# ML estimates for real and hypothetical materials (not simulated directly)

When amorphous 50.3HfO2–42.8SiO2–7Al2O3 (mol%) is calculated with ML-r2SCAN+rVV10 (remark: a learned potential made the glass), the elastic modulus is 103 GPa.
We ran ML-r2SCAN+rVV10 on amorphous Zr63Ti27Mo10 oxide (remark: a learned potential made the glass) and found that its elastic modulus is 125 GPa.
We ran ML-r2SCAN+rVV10 on amorphous 55ZnO–45GeO2 (mol%) (remark: a learned potential made the glass) and found that its elastic modulus is 79 GPa.
When amorphous Te62Ga18S13Se7 is calculated with ML-r2SCAN+rVV10 (remark: a learned potential made the glass), the elastic modulus is 22.5 GPa.